Machine-learning estimates, not calculations

Task: estimate the ML-estimated HSE06 result for a nearest-neighbor Mo<sub>Al</sub>–Sn<sub>Al</sub> pair in α-aluminum(III) oxide (remark: shallow levels aren't counted).
Answer: (0/−) level relative to the valence band maximum 5.7 eV